# Surrogate-model predictions (not calculations)

Tm3La5O12 in Pmna, interstitial La, in the growth that favours it most by ML-r2SCAN with HSE06 band edges (remark: further charges may be stable) => defect formation energy E^f for a mid-gap Fermi level -0.4 eV
bilayer In2TeI2 by ML-r2SCAN+rVV10 (remark: this method failed a lab check) => W_sep 0.19 J/m²
In0.6875Ga0.3125As/GaAs0.9375Sb0.0625 on InP(001) by ML-HSE06 + spin-orbit coupling (remark: this method failed a lab check) => conduction band offset ΔE_c (positive if lower in In₀.₆₈₇₅Ga₀.₃₁₂₅As) 0.3 eV
AgCuCdGeSe₄ in I-4, Sn_{Cu} by ML-HSE06 (remark: further charges may be stable) => (+/0) charge transition level above the VBM 0.8 eV
Imm2 SrSi6N8(010) on P63/mmc MoSe2(0001) by ML-r2SCAN+rVV10 with HSE06 band edges => valence band offset ΔE_v (positive if lower in MoSe₂) -1.6 eV
O₈As₅Br in I-4 by ML-r2SCAN+rVV10 => conduction-band effective mass 1.9 m₀
YRhAl₄Ge₂ in R-3m by ML-r2SCAN => shear modulus μ 56 GPa
KGd₂CuS₄ in P31m by ML-r2SCAN => compression modulus 54 GPa
LaW₂SbO₉ in C2/c by ML-r2SCANh => high-frequency relative permittivity 3.5
Al₂₃.₈Ba₂₀.₃O₅₅.₉ glass by ML-r2SCAN+rVV10 (remark: a learned potential made the glass) => Young's modulus E 63 GPa
Ba₂MnP₂ in Ibam by ML-r2SCAN+rVV10 (remark: without LO-TO splitting) => highest phonon wavenumber at q = 0 (without LO–TO splitting) 288 cm^-1
ZnGeSb2 in Cm by ML-GW (G0W0@HSE06) => estimated band gap E_g 0.2 eV
MgZr on top of a-ZrO₂, interfacial oxygen 7 nm⁻² by ML-r2SCAN (remark: a learned potential made the glass; this method failed a lab check) => effective work function 3.5 eV
MoNi₄ on a 4H-SiC(0001) substrate by ML-r2SCAN with HSE06 band edges (remark: this method failed a lab check) => barrier height Φ_Bn 1.5 eV
YMgGaO₄ in Pnma, temperature: 300 K by ML-r2SCAN => isotopically pure lattice thermal conductivity 7 W/m·K
Ti₂Ga on a BeTe(110) substrate by ML-r2SCAN => interfacial energy per unit area (γ_int) 0.7 J/m²